Estimated by a model fitted to DFT

* NdAlO₃(01-12) (R-3c) with a NaCl(100) (Fm-3m) overlayer: ML-estimated r2SCAN+rVV10 W_sep 0.68 J/m²
* R-3m PtCoO2(01-12) on Pmn21 Ag3PSe4(010): ML-estimated r2SCAN+rVV10 (remark: this method failed a lab check: work of separation) W_sep 0.91 J/m²
* Y₅Si₃(0001) (P6₃/mcm) with a Ta₂GaC(0001) (P6₃/mmc) overlayer: ML-estimated r2SCAN+rVV10 W_sep 3.63 J/m²
* In(101) (I4/mmm) with a NbAs₂(001) (C2/m) overlayer: ML-estimated r2SCAN+rVV10 W_sep 2 J/m²
* MnGa(001) (P4/mmm) with a Nb(110) (Im-3m) overlayer: ML-estimated r2SCAN+rVV10 W_sep 4.36 J/m²
* MgAu(100) (Pm-3m) with a NbGe₂(10-10) (P6₂22) overlayer: ML-estimated r2SCAN+rVV10 W_sep 2.16 J/m²
* NbAs₂(20-1) (C2/m) with a Cu₃Al(100) (Pmmn) overlayer: ML-estimated r2SCAN+rVV10 W_sep 2.41 J/m²
* Al(110) (Fm-3m) with a SrGa₄(101) (I4/mmm) overlayer: ML-estimated r2SCAN+rVV10 W_sep 1.52 J/m²
* MoTe₂(0001) (P6₃/mmc) with a MgPdF₆(0001) (R-3) overlayer: ML-estimated r2SCAN+rVV10 W_sep 0.64 J/m²
* CsAuCl₃(001) (I4/mmm) with a Ba₂ZnBi₂(010) (Ibam) overlayer: ML-estimated r2SCAN+rVV10 W_sep 0.6 J/m²
* Pm-3m ScPd3(111) on P21/c MoO2(100): ML-estimated r2SCAN+rVV10 W_sep 2.19 J/m²
* MgWO₄(11-1) (P2/c) with a ThIr₅(11-21) (P6/mmm) overlayer: ML-estimated r2SCAN+rVV10 (remark: this method failed a lab check: work of separation) W_sep 1.35 J/m²
* Zr₂InN(0001) (P6₃/mmc) with an YSi(001) (Cmcm) overlayer: ML-estimated r2SCAN+rVV10 W_sep 2.77 J/m²
* Ge(111) (Fd-3m) with an YbHg(100) (Pm-3m) overlayer: ML-estimated r2SCAN+rVV10 (remark: this method failed a lab check: work of separation) W_sep 2.71 J/m²
* Hf₂Si(211) (I4/mcm) with a LaMg₂(111) (Fd-3m) overlayer: ML-estimated r2SCAN+rVV10 W_sep 2.32 J/m²
* K₂MgH₄(001) (I4/mmm) with an AuBr(001) (P4₂/ncm) overlayer: ML-estimated r2SCAN+rVV10 W_sep 0.22 J/m²
* Rh₂O₃(100) (Pbcn) with a LuRh₂(100) (Fd-3m) overlayer: ML-estimated r2SCAN+rVV10 (remark: this method failed a lab check: work of separation) W_sep 3.85 J/m²
* CoPt(001) (P4/mmm) with a Ho(10-11) (P6₃/mmc) overlayer: ML-estimated r2SCAN+rVV10 W_sep 4.4 J/m²
* Ir(100) (Fm-3m) with a CoGa₃(001) (P4₂/mnm) overlayer: ML-estimated r2SCAN+rVV10 W_sep 4.89 J/m²
* GaO₂H(100) (Pnma) with a ThIr₅(11-21) (P6/mmm) overlayer: ML-estimated r2SCAN+rVV10 (remark: this method failed a lab check: work of separation) W_sep 1.13 J/m²
* Cmcm Zr3AlN(001) on Im-3m Li(110): ML-estimated r2SCAN+rVV10 W_sep 1.8 J/m²
* FeF₂(001) (P4₂/mnm) with a Si₂N₂O(010) (Cmc2₁) overlayer: ML-estimated r2SCAN+rVV10 W_sep 2.4 J/m²
* ScPdSb(110) (F-43m) with a Cr₃Si(110) (Pm-3n) overlayer: ML-estimated r2SCAN+rVV10 (remark: this method failed a lab check: work of separation) W_sep 3.28 J/m²
* Cu₂SnS₃(010) (Cc) with a SrRuO₃(010) (Pnma) overlayer: ML-estimated r2SCAN+rVV10 (remark: this method failed a lab check: work of separation) W_sep 1.15 J/m²
* Ti(10-10) (P6₃/mmc) with a NbPd₃(112) (I4/mmm) overlayer: ML-estimated r2SCAN+rVV10 W_sep 4.3 J/m²
* Zr(0001)/Mo₂C(111): ML-estimated r2SCAN+rVV10 (remark: this method has passed no lab check, and failed one on pairs that react) W_sep 4.33 J/m²
* Zn(0001) (P6₃/mmc) with a Ru(0001) (P6₃/mmc) overlayer: ML-estimated r2SCAN+rVV10 W_sep 3.67 J/m²
* F-43m HfPdSn(110) on P42/nmc ZrO2(001): ML-estimated r2SCAN+rVV10 W_sep 1.72 J/m²
* TbNiSb(110) (F-43m) with a LaZn(110) (Pm-3m) overlayer: ML-estimated r2SCAN+rVV10 (remark: this method failed a lab check: work of separation) W_sep 2.05 J/m²
* TbPO₄(110) (I4₁/amd) with a SrHBr(001) (P4/nmm) overlayer: ML-estimated r2SCAN+rVV10 W_sep 0.38 J/m²
* AlF₃(10-14) (R-3c) with an AlAsO₄(01-12) (P3₁21) overlayer: ML-estimated r2SCAN+rVV10 W_sep 1.29 J/m²
* I4/mcm Pt3Ge(101) on Pnma LaGaO3(110): ML-estimated r2SCAN+rVV10 (remark: this method failed a lab check: work of separation) W_sep 1.24 J/m²